Machine-learning estimates, not calculations

monoclinic IGZO (P2/m, No. 10), complex formed by a H interstitial and a W dopant on a Zn site, an ordered alloy by ML-HSE06 hybrid DFT => pair binding energy for (W<sub>Zn</sub>–H<sub>i</sub>)[5+] from W<sub>Zn</sub>[4+] + H<sub>i</sub>[+] (isolated defects minus complex) -1.03 eV
alpha-alumina (R-3c, No. 167), complex formed by a Zn dopant on an Al site and a S dopant on an O site by surrogate HSE06 hybrid DFT (remark: shallow levels aren't counted) => donor level (+/0) above E<sub>v</sub> 2.07 eV
zinc-blende ZnSe (F-43m, No. 216), complex formed by a Ta dopant on a Zn site and an As dopant on a Se site by estimated HSE06 hybrid DFT => pair binding energy for (As<sub>Se</sub>–Ta<sub>Zn</sub>)[0] from As<sub>Se</sub>[-] + Ta<sub>Zn</sub>[+] (isolated defects minus complex) 0.76 eV
h-BN (P63/mmc), C on B's site next to Zr on B's site by surrogate HSE06 hybrid DFT => pair binding energy for (C<sub>B</sub>–Zr<sub>B</sub>)[2+] from C<sub>B</sub>[+] + Zr<sub>B</sub>[+] (isolated defects minus complex) -0.36 eV
monoclinic hafnium oxide, complex formed by a W dopant on a Hf site and a Ni dopant on a Hf site by estimated HSE06 hybrid DFT (remark: shallow levels aren't counted) => donor level (+/0) above E<sub>v</sub> 1.21 eV
α-quartz germanium dioxide (P3<sub>1</sub>21, No. 152), interstitial I diffusion, q = +1 by ML-predicted HSE06 hybrid DFT => migration barrier 0.91 eV
C (Fd-3m), Ge on C's site next to interstitial Co by ML-estimated HSE06 hybrid DFT (remark: shallow levels aren't counted) => acceptor ionization energy (0/-) 4.41 eV
4H-silicon carbide, complex formed by a vanadium dopant on a C site and a Sn dopant on a Si site by ML-estimated HSE06 hybrid DFT (remark: shallow levels aren't counted) => double donor level (2+/+) below E<sub>c</sub> 2.76 eV
tetragonal strontium titanate (I4/mcm, No. 140), complex formed by a C interstitial and a Sn dopant on a Sr site by estimated HSE06 hybrid DFT (remark: shallow levels aren't counted) => double donor level (2+/+) above E<sub>v</sub> 2.52 eV
hexagonal La2O3 (P-3m1), Sr on La's site next to Ti on La's site by surrogate HSE06 hybrid DFT (remark: shallow levels aren't counted) => double acceptor level (-/2-) above E<sub>v</sub> 4.55 eV
w-aluminum nitride, complex formed by a Mg dopant on an Al site and an As dopant on an Al site by estimated HSE06 hybrid DFT (remark: shallow levels aren't counted) => transition level (+/-) below E<sub>c</sub> 1.96 eV
monoclinic zirconia, complex formed by a S dopant on an O site and a La dopant on a Zr site by surrogate HSE06 hybrid DFT => pair binding energy for Fermi level at the conduction band minimum (isolated defects minus complex) 0.31 eV